Rough figures, taken from calculations and perturbed at random

With approximate HSE06, we obtain for substitutional Y on the Zr site and one La atom in place of a host Hf atom side by side in Hf0.5Zr0.5O2 in hafnia's polar orthorhombic form, with Hf and Zr in alternate (001) planes (remark: the host may rearrange around La_Hf–Y_Zr(+2); the host may rearrange around La_Hf–Y_Zr(+1)) a transition level above valence band (+2/+1) of 0.58 eV. Calculations on Ti on the Zr sublattice with substitutional C on the O site as its nearest neighbour in monoclinic ZrO2 with approximate HSE06 (remark: some electrons of C_O–Ti_Zr(-3) may be the host's own) yield a thermodynamic charge transition level (-2/-3) from the valence band of 4.81 eV. With approximate HSE06, we obtain for substitutional In on the Hf sublattice next to an O vacancy in monoclinic HfO2 a location of ε(-2/-3) above the valence band edge of 6.2 eV. With approximate HSE06, we obtain for Mg occupying one Ga site adjacent to S at a site normally held by O in β-Ga2O3 a thermodynamic charge transition level (+1/-1) from the valence band of 2.22 eV. With approximate HSE06, we obtain for As on the Si sublattice and the Si monovacancy side by side in 4H-SiC (remark: As_Si–v_Si can rearrange into a lower defect) a location of ε(-2/-3) above the valence band edge of 2.2 eV. With approximate HSE06, we obtain for the nearest-neighbour configuration of a single Ca atom replacing Y and the N-on-O substitution in cubic Y2O3 a +1/-1 thermodynamic level (from VBM) of 2.37 eV.